Rough figures, taken from calculations and perturbed at random

## monoclinic HfO2 (P21/c), La on Hf's site next to Lu on Hf's site
approximate HSE06 results
remark: the host may rearrange around La_Hf–Lu_Hf(0)
binding energy (positive if they attract) (La_Hf(0) + Lu_Hf(0) → La_Hf–Lu_Hf(0)): 1.12 eV